compound  symmetry  functional  remark  result
calcium iron platinum nitride (CaFePtN)  #129  ML-r²SCAN  -  energy of formation -0.69 eV/atom
B₀.₀₇₄C₀.₉₀₅N₀.₀₂₁:H glass (5 at.% H, ρ = 2.111 g/cm³)  -  ML-r²SCAN+rVV10  a learned potential made the glass  Young's modulus 237 GPa